Estimates, from a fitted model

ML-estimated band gap energy [eV]
CeIAgSe3, 1.39
Al0.96In0.04P, 2.48
Mg₀.₄Mn₀.₆S, 2.81
Li4ZnIn4Si2Se13, 2.52
Sr₆Er₂Ti₄Si₃O₂₃, 3.42
TaN₀.₈Cl₀.₂O (space group P2₁/c, #14), 2.41
Hg₃MoO₆, 2.96
SrB₂S₃.₇₆N₀.₂₄ (space group R3̄, #148), 3.32
Li₂Ga₂SeS₃, 3.73
SnSe₆In₂Ag₂, 1.30
RbLa₀.₉₅Nd₀.₀₅SiSe₄, 2.88
Nd₄YSbS₉, 1.92
Rb₄Ho₃VSe₇, 1.63
Mo₁.₃W₀.₇Se₄, 1.55
CaP0.95As0.05, 1.12
Cu₀.₄₅Ag₀.₅InTe₀.₄S₁.₆, 1.34
Li0.5Zn0.5Ge1.8Ga0.2N3, 3.42
Pr2ZnSe4, 1.84
Li₂MnAs₂O₇, 3.80
MnPtF₅.₇₅I₀.₂₅ (space group R3̄, #148), 2.32
SrInAlAs₂O₇, 3.86
MnP₀.₈Ta₀.₂S₃, 2.36
Rb₀.₉Cs₀.₁Cl (space group Fm3̄m, #225), 8.16
Sm2MnZnO6 (space group P21/c), 2.12